According to ML-DFT-r2SCAN, OsYRbH6 (space group F-43m, #216) has an estimated E_gap of 2.89 eV.

According to ML-r2SCAN+rVV10, In2AuKS4 (space group P-3m1, #164) has an estimated E_gap of 1.52 eV.

At the ML-DFT-r2SCAN level, V2Ir3Fe (space group P4/mmm) shows an estimated E_gap of 0.00 eV.

According to ML-r2SCAN+rVV10, AlCu3P2 (space group Pmm2, #25) has an estimated E_gap of 0.00 eV.